Surrogate-model predictions

Crystal	Functional	Remark	Work of separation [J/m²]
cubic HfRu(110) on a tetragonal SnO2(110) substrate	ML-r2SCAN+rVV10	this method failed a lab check: work of separation	3.07